Surrogate-model predictions

{"compound": "c-Si", "system": "Ge_Si substitutional defect next to the Pt_Si substitutional defect", "method": "estimated HSE06", "binding energy in the neutral charge state [eV]": 0.1}
{"compound": "low quartz (SiO2)", "system": "single C atom replacing Si and one Cu atom in place of a host Si atom side by side", "method": "estimated HSE06", "binding energy (positive if they attract) (C_Si(+1) + Cu_Si(0) → C_Si–Cu_Si(+1)) [eV]": 1.38}